Estimates for ideal, clean interfaces

At the ML-r2SCAN+rVV10 level, a cubic LaB6 (111)/orthorhombic LaBO3 (011) junction (remark: this method failed a lab check: work of separation) shows a work of interfacial separation of 0.98 J/m^2. At the ML-r2SCAN+rVV10 level, a cubic PbSe (110)/monoclinic BaBiO3 (10-1) junction shows a work of interfacial separation of 0.76 J/m^2. At the ML-r2SCAN+rVV10 level, a hexagonal Y5Ge3 (10-10)/cubic CdSe (110) junction (remark: this method failed a lab check: work of separation) shows a work of interfacial separation of 1.94 J/m^2. At the ML-r2SCAN+rVV10 level, a tetragonal RuO2 (100)/cubic SrTiO3 (110) junction (remark: this method failed a lab check: work of separation) shows a work of interfacial separation of 1.87 J/m^2. According to ML-r2SCAN+rVV10, a hexagonal Ti3Al (0001)/cubic Au (100) junction has a work of interfacial separation of 3.97 J/m^2. According to ML-r2SCAN+rVV10, an orthorhombic CaTi2O4 (001)/cubic HfRu (110) junction has a work of interfacial separation of 2.29 J/m^2. At the ML-r2SCAN+rVV10 level, a cubic CuAu3 (100)/cubic VN (100) junction shows a work of interfacial separation of 1.88 J/m^2. According to ML-r2SCAN+rVV10, an orthorhombic CoAsS (010)/tetragonal Cu2CdSnS4 (001) junction has a work of interfacial separation of 0.69 J/m^2.